1. a-Al0.59Zr0.36Ta0.05Ox: ML-r2SCAN+rVV10 (remark: a learned potential made the glass) density 4.49 g/cm3
2. a-Ge–P–Te (18 at.% Ge, 22 at.% P and 60 at.% Te): ML-r2SCAN+rVV10 (remark: a learned potential made the glass) density 5.03 g/cm3
3. a-Ge–Sb–Se–S (25 at.% Ge, 34 at.% Sb, 18 at.% Se and 23 at.% S): ML-r2SCAN+rVV10 (remark: a learned potential made the glass) density 4.80 g/cm3
4. a-Ti0.59Nb0.23Zr0.1Sc0.08Ox: ML-r2SCAN+rVV10 (remark: a learned potential made the glass) density 4.31 g/cm3
5. a-Te0.39Ta0.34Al0.27Ox: ML-r2SCAN+rVV10 (remark: a learned potential made the glass) density 5.77 g/cm3
6. amorphous Hf25Se55As20: ML-r2SCAN+rVV10 (remark: a learned potential made the glass) density 6.85 g/cm3
7. a-Si0.67P0.18Al0.15Ox: ML-r2SCAN+rVV10 (remark: a learned potential made the glass) density 2.29 g/cm3
8. amorphous tellurium zirconium germanium oxide (Zr/(Te+Zr+Ge) = 0.32, Ge/(Te+Zr+Ge) = 0.03): ML-r2SCAN+rVV10 (remark: a learned potential made the glass) density 5.27 g/cm3
9. amorphous Si35S31Se34: ML-r2SCAN+rVV10 (remark: a learned potential made the glass) density 2.59 g/cm3
10. a-Ti0.4La0.37Nb0.23Ox: ML-r2SCAN+rVV10 (remark: a learned potential made the glass) density 5.12 g/cm3
11. amorphous Fe92P8: ML-r2SCAN meta-GGA (remark: a learned potential made the glass) density 7.42 g/cm3
12. a-Mg0.64Si0.25Zn0.11Ox: ML-r2SCAN+rVV10 (remark: a learned potential made the glass) density 3.16 g/cm3
13. amorphous Sb57Pb5S25Te13: ML-r2SCAN+rVV10 (remark: a learned potential made the glass) density 5.47 g/cm3
14. Co–Zr–Ta metallic glass (45 at.% Co, 30 at.% Zr and 25 at.% Ta): ML-r2SCAN meta-GGA (remark: a learned potential made the glass) density 10.31 g/cm3
15. amorphous Co43La33Zr24 oxide: ML-r2SCAN+rVV10 (remark: a learned potential made the glass) density 5.87 g/cm3
16. a-HfMgOx (Hf:Mg = 83:17): ML-r2SCAN+rVV10 (remark: a learned potential made the glass) density 8.81 g/cm3
17. a-Si-Ba-Al-O-N (cation ratio Si:Ba:Al = 63:22:15, N/(N+O) = 0.2): ML-r2SCAN+rVV10 (remark: a learned potential made the glass) density 3.41 g/cm3
18. a-W-La-O-N (cation ratio W:La = 85:15, N/(N+O) = 0.41): ML-r2SCAN+rVV10 (remark: a learned potential made the glass) density 7.51 g/cm3
19. amorphous Sn65Pb31Ti4 oxide: ML-r2SCAN+rVV10 (remark: a learned potential made the glass) density 6.92 g/cm3
20. a-Al-O-N (N/(N+O) = 0.48): ML-r2SCAN+rVV10 (remark: a learned potential made the glass) density 3.08 g/cm3
21. Mg–Mo–P metallic glass (52 at.% Mg, 31 at.% Mo and 17 at.% P): ML-r2SCAN meta-GGA (remark: a learned potential made the glass) density 4.20 g/cm3
22. amorphous C87B9Zr4 oxide: ML-r2SCAN+rVV10 (remark: a learned potential made the glass) density 2.90 g/cm3
23. a-Ta0.73Y0.17Hf0.1Ox: ML-r2SCAN+rVV10 (remark: a learned potential made the glass) density 7.56 g/cm3
24. amorphous Fe56Zr22Ir12Sr10: ML-r2SCAN meta-GGA (remark: a learned potential made the glass) density 7.80 g/cm3
25. a-Si0.65Sc0.23Al0.12Ox: ML-r2SCAN+rVV10 (remark: a learned potential made the glass) density 2.64 g/cm3
26. a-Sc0.46Si0.41Mg0.08Al0.05Ox: ML-r2SCAN+rVV10 (remark: a learned potential made the glass) density 3.10 g/cm3
27. Fe–Nb–Si metallic glass (63 at.% Fe, 7 at.% Nb and 30 at.% Si): ML-r2SCAN meta-GGA (remark: a learned potential made the glass) density 6.78 g/cm3
28. amorphous Ti43Si38S19 oxide: ML-r2SCAN+rVV10 (remark: a learned potential made the glass) density 2.85 g/cm3
29. Fe–Co–Ta–B metallic glass (49 at.% Fe, 25 at.% Co, 17 at.% Ta and 9 at.% B): ML-r2SCAN meta-GGA (remark: a learned potential made the glass) density 10.17 g/cm3
30. a-AlSrHfOx (Al:Sr:Hf = 80:12:8): ML-r2SCAN+rVV10 (remark: a learned potential made the glass) density 3.93 g/cm3
31. amorphous Zn55Hf27Fe18 oxide: ML-r2SCAN+rVV10 (remark: a learned potential made the glass) density 6.91 g/cm3
32. amorphous Si94B6 oxynitride with 5% N: ML-r2SCAN+rVV10 (remark: a learned potential made the glass) density 2.23 g/cm3